# Neural-network predictions for known or invented materials (not calculations)

formula; space group; system; theory; result
La6Sc12P5Se13; Cmmm; -; ML-r2SCAN+rVV10; intensity reflection coefficient at 650 nm 22 %
CoAlTe2; P-1; -; ML-DFT-r2SCAN; minimum plasma energy ħω_p 0.6 eV
AgV4Te5; I4/mmm; -; ML-r2SCAN+rVV10; root mean square (RMS) electron velocity on the Fermi surface 2.0 ×10⁵ m/s
La2Cu6Al; R-3m; -; ML-DFT-r2SCAN; imaginary part of the interband dielectric function at 3 eV 10
Pb2VSbO6; R3; 300 K; ML-DFT-r2SCAN; median free path of the heat carriers 20 nm
K2PtO2; P-3m1; -; ML-DFT-r2SCAN; zero-point energy (ZPE) 44 meV per atom
NbVMo14; Cmmm; -; ML-DFT-r2SCAN; T_vis of a 10 nm film 14 %
Cr10Co3C6N4; F-43m; -; ML-DFT-r2SCAN; Poisson's ratio (μ) 0.24